Every entry in this file is a machine-learned estimate of what the listed functional would return, not a calculated or measured result. Some random noise has been added.

The ML-predicted HSE06 value of the binding energy (separated minus paired, all defects neutral) for the nearest-neighbour configuration of Zn substituting for Si and Cu at an interstitial site in SiGe, ordered as zinc blende (the real alloy is random) is 1.50 eV.
At the ML-predicted HSE06 level, the pairing energy (isolated neutral defects minus neutral pair, positive if bound) for the nearest-neighbour pair of an empty Se lattice site and one S atom in place of a host Se atom in monolayer WSe2 is 1.0 eV.
According to ML-predicted HSE06, the pair stabilization energy (energy saved by combining two neutral defects into a neutral complex) for silicon containing the F_i defect and Te at a site normally held by Si as nearest neighbours equals about 1.2 eV.
Result for the F_i defect immediately neighbouring a single N interstitial in rock-salt MgO, ML-predicted HSE06 level, defect binding energy (pair and separate parts all uncharged, positive means bound): 1.61 eV.
Going by ML-predicted HSE06, the association energy (energy released on pairing, with all species neutral) for the first-neighbour pair formed by Be on a host lattice site and a single Ge atom replacing Si in Si (Fd-3m) should be 0.1 eV.
ML-predicted r2SCAN work of separation for the Sb(0001)/Ta2C(01-11) (anti-CdI2 structure) interface after the addition of 4.9 atoms/nm² of N (remark: not checked against measurements): 0.4 J/m².
Note on a single Be atom replacing Mo adjacent to one Nb atom in place of a host Mo atom in MoS2 (P63/mmc): binding energy (cost of moving the two defects far apart, all species neutral) with ML-predicted HSE06 is 0.2 eV.
In the case of the Ta_i defect and a single Cd atom replacing Ge on neighbouring sites in SiGe, ordered as zinc blende (the real alloy is random), the pair binding strength (energy by which the neutral pair lies below its separate neutral constituents) from ML-predicted HSE06 is about 1.89 eV.
For a system consisting of 4H-type SiC(11-20) coated with CuAu(101), with F at a dose of 1.4e15 cm^-2 at the boundary (remark: not checked against measurements), the ML-predicted r2SCAN interfacial work of separation (both surfaces relaxed, impurity retained by the one that binds it more strongly) is 0.18 J/m2.
Entry for Ga on the Ge sublattice adjacent to an interstitial Ag atom in SiGe, ordered as zinc blende (the real alloy is random): ML-predicted HSE06 pairing energy (isolated neutral defects minus neutral pair, positive if bound) = 1.83 eV.
We consider Gd3Si5 on Ge(110) with substitutional S on the Ge site at the interface (remark: an idealized interface), for which the ML-predicted r2SCAN segregation energy per atom (most stable interface position minus a position inside the semiconductor) is -4.79 eV.
With the ML-predicted r2SCAN functional, the interface segregation energy (lowest-energy interface site minus semiconductor bulk site) for the Mg_Si substitutional defect at the boundary between Si(001) and a film of amorphous Ho2Si2O7 (remark: an idealized interface; a learned potential made the glass) works out to -1.5 eV.
This section concerns Co(0001) on CeO2(111) (fluorite structure) with B at 7.9 atoms per nm² trapped beneath the film (remark: this method failed a lab check: a work of adhesion's change between two substrates), whose relaxed work of separation (cost per unit area of detaching the film, with the impurity on the more favourable face) in ML-predicted r2SCAN+rVV10 is 2.14 J/m2.
[ML-predicted r2SCAN] The relaxed separation work for the Cd(0001)/B-ended AlB2(0001) (aluminium diboride structure) junction incorporating N at a coverage of 0.86 ML (remark: not checked against measurements) is about 0.67 J/m2.
Q: What is the ML-predicted HSE06 binding energy (drop in energy from two distant neutral defects to one neutral pair) for the W interstitial next to an interstitial S atom in SnO2? A: 2.85 eV.
The predicted relaxed separation work for the Ag(111)/TiSi-ended Ti5Si3(10-11) (Mn5Si3 structure) interface after the addition of an amount of O equivalent to 1/2 ML (remark: not checked against measurements), using ML-predicted r2SCAN, is 0.9 J/m2.
